rhombohedral IrWO4 (space group R32)
functional: ML-DD-r2SCANH with spin-orbit coupling
excess of the least direct gap over the band gap by DD-r2SCANH: 0.086 eV

tetragonal BaTi2O4 (space group I41/a)
functional: ML-DD-r2SCANH with spin-orbit coupling
excess of the least direct gap over the band gap by DD-r2SCANH: 0.053 eV

tetragonal K2HgSiS4 (space group I-42m)
functional: ML-DD-r2SCANH with spin-orbit coupling
excess of the least direct gap over the band gap by DD-r2SCANH: 0.265 eV

tetragonal Ba2RuO5 (space group I4mm)
functional: ML-DD-r2SCANH
excess of the least direct gap over the band gap by DD-r2SCANH: 0.061 eV

monoclinic PmAl2ZnInO7 (space group P21/c)
functional: ML-DD-r2SCANH
remark: 4f levels left out
excess of the least direct gap over the band gap by DD-r2SCANH: 0.017 eV

triclinic BeZn3GaAgTe6 (space group P-1)
functional: ML-DD-r2SCANH with spin-orbit coupling
excess of the least direct gap over the band gap by DD-r2SCANH: 0.012 eV

monoclinic K3LiSiO4 (space group P21/c)
functional: ML-DD-r2SCANH with spin-orbit coupling
excess of the least direct gap over the band gap by DD-r2SCANH: 0.035 eV

NaSbSeTe (space group Cm)
functional: ML-DD-r2SCANH with spin-orbit coupling
excess of the least direct gap over the band gap by DD-r2SCANH: 0.055 eV

Zn5TeSe3S (space group P3m1)
functional: ML-DD-r2SCANH with spin-orbit coupling
excess of the least direct gap over the band gap by DD-r2SCANH: 0.017 eV

cubic BSb (space group F-43m)
functional: ML-DD-r2SCANH
excess of the least direct gap over the band gap by DD-r2SCANH: 1.276 eV

rhombohedral AgLaO2 (space group R-3m)
functional: ML-DD-r2SCANH with spin-orbit coupling
excess of the least direct gap over the band gap by DD-r2SCANH: 0.208 eV

orthorhombic Ni2ZnCl6 (space group Pnnm)
functional: ML-DD-r2SCANH with spin-orbit coupling
excess of the least direct gap over the band gap by DD-r2SCANH: 0.036 eV

U3Ti2Tl5Pd5Se15 (space group Cmcm)
functional: ML-DD-r2SCANH with spin-orbit coupling
excess of the least direct gap over the band gap by DD-r2SCANH: 0.062 eV

RaHfN2 (space group P4/nmm)
functional: ML-DD-r2SCANH with spin-orbit coupling
excess of the least direct gap over the band gap by DD-r2SCANH: 0.009 eV

cubic K2ZnCl4 (space group Fd-3m)
functional: ML-DD-r2SCANH with spin-orbit coupling
excess of the least direct gap over the band gap by DD-r2SCANH: 0.003 eV

tetragonal AcTiOF5 (space group I4mm)
functional: ML-DD-r2SCANH with spin-orbit coupling
excess of the least direct gap over the band gap by DD-r2SCANH: 0.025 eV

LiScTi2O6 (space group P21/m)
functional: ML-DD-r2SCANH
excess of the least direct gap over the band gap by DD-r2SCANH: 0.047 eV

FrBa8Na3Al4Te12 (space group P4/n)
functional: ML-DD-r2SCANH with spin-orbit coupling
excess of the least direct gap over the band gap by DD-r2SCANH: 0.042 eV

orthorhombic CaSnAsP (space group I212121)
functional: ML-DD-r2SCANH with spin-orbit coupling
excess of the least direct gap over the band gap by DD-r2SCANH: 0.021 eV

B2Te3 (space group Cmc21)
functional: ML-DD-r2SCANH with spin-orbit coupling
excess of the least direct gap over the band gap by DD-r2SCANH: 0.253 eV

trigonal MgPtMoO6 (space group P312)
functional: ML-DD-r2SCANH with spin-orbit coupling
excess of the least direct gap over the band gap by DD-r2SCANH: 0.084 eV

monoclinic Be2Zn2In2As3Cl5 (space group C2)
functional: ML-DD-r2SCANH with spin-orbit coupling
excess of the least direct gap over the band gap by DD-r2SCANH: 0.011 eV

orthorhombic CrB3O6 (space group Ibam)
functional: ML-DD-r2SCANH with spin-orbit coupling
excess of the least direct gap over the band gap by DD-r2SCANH: 0.086 eV

Ag2MoO4 (space group Fd-3m)
functional: ML-DD-r2SCANH with spin-orbit coupling
excess of the least direct gap over the band gap by DD-r2SCANH: 0.020 eV